Rough figures, taken from calculations and perturbed at random

polar orthorhombic HfO2, complex of substitutional F on the O sublattice and N in place of one O atom by approximate HSE06 (remark: F_O–N_O(+5) may not be converged) -> +5/+4 level relative to the VBM 0.9 eV
sapphire (Al2O3), F_O-Mg_Al complex by approximate HSE06 -> stabilization energy of the pair in F_O(-1) + Mg_Al(-1) → F_O–Mg_Al(-2) -0.21 eV